Rough figures, taken from calculations and perturbed at random

Crystal & Space group & Case & Method & Remark & Transition level ε(2+/+) measured from the VBM [eV] \\
\hline
alpha-quartz SiO2 & P3221, #154 & substitutional sulfur impurity at the oxygen site & approximate HSE06 hybrid DFT & S_O(+2) may not be converged; the host may rearrange around S_O(+2) & 0.17 \\